At the ML-r²SCAN level, C6H12N4OS (P-1) shows an average linear thermal expansivity at room temperature of 23.3 ppm/°C.
According to ML-r²SCAN, quasi-harmonic to first order, Fe5ZrGe (P4/nmm) has a mean linear thermal expansion coefficient at room temperature from r2SCAN of 11.1 ppm/°C.
At the ML-r²SCAN+rVV10, quasi-harmonic to first order level, NiLa2B10 (I4/mmm) shows a mean linear thermal expansion coefficient at room temperature from r2SCAN of 5.8 ppm/°C.
According to ML-r²SCAN, Co7Ga4La3Ge2C3 (Cmcm) has an average linear thermal expansivity at room temperature of 10.7 ppm/°C.
According to ML-r²SCAN, quasi-harmonic to first order, Pd8CP6 (Fm-3m) has a mean linear thermal expansion coefficient at room temperature from r2SCAN of 9.2 ppm/°C.
According to ML-r²SCAN, ScMg3Cu8 (P3m1) has an average linear thermal expansivity at room temperature of 15.3 ppm/°C.
According to ML-r²SCAN, C10H18O7 (P21) has an average linear thermal expansivity at room temperature of 23.9 ppm/°C.
At the ML-r²SCAN, quasi-harmonic to first order level, Pd4Fe (Cmmm) shows a mean linear thermal expansion coefficient at room temperature from r2SCAN of 12.6 ppm/°C.
At the ML-r²SCAN, quasi-harmonic to first order level, Ag2K3Br4 (P-3m1) shows a mean linear thermal expansion coefficient at room temperature from r2SCAN of 34.2 ppm/°C.
According to ML-r²SCAN, quasi-harmonic to first order, Cr2LiN3 (P-3m1) has a mean linear thermal expansion coefficient at room temperature from r2SCAN of 12.1 ppm/°C.
At the ML-r²SCAN, quasi-harmonic to first order level, SnCuK3Si3 (Pmn21) shows a mean linear thermal expansion coefficient at room temperature from r2SCAN of 23.6 ppm/°C.
According to ML-r²SCAN+rVV10, quasi-harmonic to first order, In3YS6 (P21/m) has a mean linear thermal expansion coefficient at room temperature from r2SCAN of 11.1 ppm/°C.
At the ML-r²SCAN level, Ga8ZrC7 (R-3m) shows an average linear thermal expansivity at room temperature of 7.1 ppm/°C.
According to ML-r²SCAN, Mg6Zn4Se5S5 (P3m1) has an average linear thermal expansivity at room temperature of 7.0 ppm/°C.
According to ML-r²SCAN, Sr3Ca2GeTeO9 (P1) has an average linear thermal expansivity at room temperature of 11.3 ppm/°C.
According to ML-r²SCAN, Ti16Hg7N7O2 (P42/mnm) has an average linear thermal expansivity at room temperature of 9.4 ppm/°C.